| Formula | Symmetry | Theory | Result |
|---|---|---|---|
| Ti₁₁Si₅Tc₆As₃N₃ | R3 | ML-r2SCAN | ωp 1.7 eV |
| PdTi₂Nb | P4/mmm | ML-r2SCAN | ωp 4.5 eV |
| BaCa₅Al₃Co₂₄Pd₆ | Immm | ML-r2SCAN | ωp 3.1 eV |
| La₃Tl₂ | P4/mbm | ML-r2SCAN | ωp 2.1 eV |
| Ti2ZnSi3 | Amm2 | ML-r2SCAN | ωp 3.4 eV |
| Zn₂YPdO₆ | P2₁/c | ML-r2SCAN | ωp 1.0 eV |
| Hf₆SiCo₅ | Cmmm | ML-r2SCAN | ωp 3.1 eV |
| TaPd₅Sc₂ | I4/mmm | ML-r2SCAN | ωp 3.6 eV |
| ScPd₄Au₅ | P1̄ | ML-r2SCAN | ωp 4.5 eV |
| MgSi | Cmcm | ML-r²SCAN, from the Fermi surface | mean plasma frequency 4.8 eV |
| Nb₂Cr₃Ni₄ | P2₁/c | ML-r2SCAN | ωp 1.6 eV |
| Sc6WTe2 | P-62m | ML-r2SCAN | ωp 1.7 eV |
| HfAuGe | P6₃/mmc | ML-r2SCAN | ωp 2.8 eV |
| La₃Ni₃Pt₂ | Fm3̄m | ML-r2SCAN | ωp 3.0 eV |
| ZrPtPdGa | F4̄3m | ML-r2SCAN | ωp 4.9 eV |
| Ba6UO8 | Fm-3m | ML-r²SCAN+U | ωp 1.0 eV |
| NiPd₅ | Cmmm | ML-r2SCAN | ωp 5.7 eV |
| PdMnCo₂C | P4/mmm | ML-r2SCAN | ωp 3.4 eV |
| Hf₂Rh₃Pt₃ | P6̄m2 | ML-r2SCAN | ωp 4.1 eV |
| Zn₂Si₃Ir₃W | P6₂22 | ML-r2SCAN | ωp 2.8 eV |
| Ba₂Pd₆CrSi | C2/m | ML-r2SCAN | ωp 2.1 eV |
| Sc₄RuCu₃ | Pmmm | ML-r2SCAN | ωp 4.7 eV |
| Ag₃Pt₂ | I4/mmm | ML-r2SCAN | ωp 6.8 eV |
| Hf₂Pt₂Cu₂InO | P4̄m2 | ML-r2SCAN | ωp 4.0 eV |
| Y₂NiAuC | P4/mmm | ML-r2SCAN | ωp 4.5 eV |
| SrCu₃Ga₂ | I4̄3d | ML-r2SCAN | ωp 4.0 eV |
| LaTaAlAu₄ | Imm2 | ML-r2SCAN | ωp 3.4 eV |
| NiRhBe6 | Fm-3m | ML-r2SCAN | ωp 6.4 eV |
| Tb₅Pb₃P | P6₃/mcm | ML-r2SCAN | ωp 1.2 eV |
| Ti2RuS4 | C2/m | ML-r2SCAN | ωp 2.7 eV |
| Ta₄Nb₃Cr | P4/mmm | ML-r2SCAN | ωp 6.8 eV |
| Mg₁₂Nb₂Al₆Cu₉Ir₁₄ | P3̄m1 | ML-r2SCAN | ωp 3.2 eV |